ScHf3Y2B6 [C2/m] | ML-r2SCAN | modulus of rigidity (G): 95 GPa
α-In₂Se₃ monolayer (octahedral In down)/Sb (01-12) interface | ML-r²SCAN+rVV10 | unrelaxed work of adhesion: 0.36 J m-2
Ni3V on amorphous SiO2 | ML-r2SCAN (remark: a learned potential made the glass) | unrelaxed W_sep: 0.87 J m-2
Ta (110) [Im-3m] on ZrSe₂ (0001) [P-3m1] | ML-r²SCAN+rVV10 (remark: this method failed a lab check) | ideal work of separation (W_sep): 1.90 J m-2